Wherever a method is named below, the value is a machine-learned estimate of what it would give, not a calculation or measurement. Some random noise has been added.

Next is an interface holding chlorine at 0.83 monolayer coverage between Ag(111) and YF3(001) (remark: this method failed a lab check: a work of adhesion's change between two substrates), where ML-r²SCAN+rVV10 puts the relaxed interfacial work of separation at 0.4 J m⁻².
Applied to the Na(110)/SrF2(111) interface after the addition of 2/3 ML of magnesium (remark: not checked against measurements), ML-r2SCAN gives the work of adhesion (energy per area to part the interface into relaxed surfaces, leaving the impurity where the energy is lower) as 0.4 J m⁻².
If you need the relaxed work of separation (impurity left on the energetically preferred surface) for the interface between Cu(111) and RhSi(001) containing a sheet density of 8.0e14 nitrogen atoms per cm² (remark: not checked against measurements), ML-r2SCAN gives 1.2 J m⁻².
ML-r²SCAN+rVV10 work of adhesion (energy per area to part the interface into relaxed surfaces, leaving the impurity where the energy is lower) for the Rh(001)/LaPO4(010) boundary decorated with a sheet density of 8.1e14 fluorine atoms per cm² (remark: this method failed a lab check: a work of adhesion's change between two substrates): 1.07 J m⁻².
With exchange and correlation described by ML-r2SCAN, the relaxed separation energy per unit area for Ag(001) bonded to W2C(111) with fluorine at 14.3 atoms per nm² in between (remark: not checked against measurements) is 0.95 J m⁻².
Checked the ML-r²SCAN+rVV10 interfacial work of separation for an interface holding 1.3e15 atoms/cm² of boron between Au(111) and SrMoO4(001) (remark: this method failed a lab check: a work of adhesion's change between two substrates) and got 0.9 J m⁻².
For the work of separation (relaxed, with the impurity staying on whichever surface gives the lower energy) for NiAl(110) bonded to V2C(111) with hydrogen impurities at 3.0e14 cm⁻² in between (remark: this method has passed no lab check, and failed one on pairs that react), the ML-r²SCAN+rVV10 value is about 2.67 J m⁻².
Entry for the Au(111)/Mo-terminated MoB2(0001) interface after the addition of 10.9 titanium atoms per square nanometre (remark: this method has passed no lab check, and failed one on pairs that react): ML-r²SCAN+rVV10 separation energy per unit area (after relaxation, impurity kept on the side that minimizes the energy) = 4.84 J m⁻².
With exchange and correlation described by ML-r²SCAN+rVV10, the impurity-modified work of separation for W(110) in contact with N-terminated ε-TaN-structured TaN(11-21) across an interface containing chromium at a dose of 9.3e14 cm^-2 (remark: this method has passed no lab check, and failed one on pairs that react) is about 4.8 J m⁻².
